Estimates, from a fitted model

# ML-estimated bandgap [electronvolts]; ML-estimated melting temperature [K]; ML-estimated volume per atom [Å³]; ML-estimated Debye temperature [kelvin]
Sc₁.₇Rb₀.₂₃Se₂.₇₇ = 1.33, 1700, 24.9, 260
Sb₀.₉₇As₀.₀₃Cl₂O₂F₆ = 3.71, 280, 16.73, 170
Ga1.88Fe0.12O3 = 4.09, 1900, 10.59, 560
Tb4GaTmS9 = 2.46, 1600, 21.8, 290
BiS₀.₈₅O₀.₁₅ = 0.56, 950, 25.3, 170
Cr₂₄BiO₃₉ = 2.59, 2200, 9.83, 660
K₀.₉₈Rb₀.₀₂I = 6.02, 930, 44.4, 130
Ba₀.₀₈Nb₀.₉₂BiO₄ = 3.26, 1400, 13.81, 320
Dy₂Ag₄S₅ = 2.05, 1400, 21.4, 220
ordered VTe₀.₅S₁.₅ = 0.46, 1200, 19.11, 250
Bi₁.₈Sb₀.₂Te₂S [R-3m] = 0.27, 910, 31.2, 170
Cu2ZnGe0.98Re0.02Se4 [I-4] = 1.35, 1100, 21.8, 260
InAsS₄ = 2.75, 900, 24.7, 200
Ge₀.₁Ti₀.₉SnO₃ = 1.97, 1200, 15.16, 320
CsCa2Cd5P5 = 1.43, 1300, 24.0, 280
KSb₀.₉₉Sn₀.₀₁ = 0.88, 840, 38.2, 160
Lu₀.₉Eu₀.₁VO₄ = 3.72, 2000, 13.06, 400
Y₀.₉₄Sc₀.₀₆N = 1.70, 2800, 14.32, 600
Y₂.₉₅La₀.₀₅Sc₂Al₃O₁₂ = 5.92, 2200, 11.65, 650
Gd₂HfS₅ = 1.54, 1900, 20.3, 300
ordered SrS₀.₂Se₀.₈ = 3.78, 2200, 29.6, 270
Li₂PtMoO₆ = 2.21, 1200, 10.40, 410
K2CrGe3Te8 = 0.61, 810, 32.7, 150
AsSbS4 = 1.97, 710, 24.0, 210
KTb9(Ba2Se9)2 = 1.98, 1800, 28.2, 220
Ba₄Ge₃S₉F₂ = 2.94, 1300, 26.1, 230
NaAlMnF6 = 7.43, 1100, 12.18, 460
Li₂SiFeS₄ = 2.24, 1300, 19.16, 360
Sr₀.₄Ca₀.₆Ga₂GeO₆ = 4.85, 1700, 12.34, 460
SrBr₂O₆ = 5.31, 780, 16.37, 260
Sr₂.₄Ca₀.₆SbBO₃ = 2.58, 1800, 20.1, 320
MnSbClO₂ = 3.02, 1000, 17.63, 260